Surrogate-model predictions

monoclinic HfO2 in #14, complex formed by a N interstitial defect and As substituting for O (N_{i}–As_{O}) by surrogate HSE06 hybrid DFT (remark: shallow levels aren't counted) -> transition level (8+/7+) above E_v 0.3 eV
β-Si3N4 in P63/m, Y on Si's site next to a vacancy of Si by ML-predicted HSE06 hybrid DFT (remark: shallow levels aren't counted) -> double acceptor level (-/2-) above E_v 2.01 eV
bixbyite In2O3 in Ia-3, vacancy of In next to interstitial O by ML-estimated HSE06 hybrid DFT (remark: shallow levels aren't counted) -> transition level (-/3-) above E_v 2.53 eV
monoclinic ZrO2, complex formed by Ba substituting for Zr and Ag substituting for Zr (BaZr–AgZr) by ML-HSE06 hybrid DFT (remark: shallow levels aren't counted) -> transition level (3-/5-) above E_v 2.59 eV
wurtzite ZnO in P63mc, C on O's site next to I on O's site by ML-estimated HSE06 hybrid DFT (remark: shallow levels aren't counted) -> donor level (+/0) above E_v 1.71 eV
InGaZnO4 in #10, complex formed by a native O interstitial and Y substituting for Ga (O_{i}–Y_{Ga}), ordered alloy phase by estimated HSE06 hybrid DFT (remark: shallow levels aren't counted) -> donor level (+/0) above E_v 0.8 eV
zinc-blende GaAs in F-43m, F on As's site next to Te on As's site by ML-HSE06 hybrid DFT (remark: shallow levels aren't counted) -> transition level (+/-) above E_v 1.03 eV
tetragonal SrTiO3 in I4/mcm, vacancy of O next to interstitial Cu by surrogate HSE06 hybrid DFT (remark: shallow levels aren't counted) -> transition level (4+/3+) above E_v 1.44 eV